Estimates, from a fitted model

# ML-estimated formation enthalpy [eV/atom]; ML-estimated volume per atom [Å^3]; ML-estimated hardness [GPa]; ML-estimated Debye temperature [K]; ML-estimated bulk modulus K [gigapascals]
Zr₅Ga₃, -0.59, 20.2, 7.4, 337, 110
I₃N, 0.35, 36.8, 0.69, 102, 8
Au₂(SO₄)₃, -0.96, 14.54, 2.8, 209, 16
copper(II) hexafluorozirconate (CuZrF₆), -3.19, 14.51, 3.0, 276, 12
Hg₂C, 0.75, 18.77, 1.6, 133, 54
S₅Fe (Cmmm), -0.20, 21.0, 2.2, 272, 21
InCl3, -1.40, 26.5, 0.68, 166, 13
IrC, 0.21, 10.64, 17, 356, 310